Machine-learning estimates, not calculations

ML-HSE06 predicts that the P_O–La_Hf complex in HfO2 (No. 29) has a binding energy of the complex ((La_Hf-P_O)^{••••} formed from La_Hf′ + P_O^{•••••}, positive = bound) of 1.39 eV.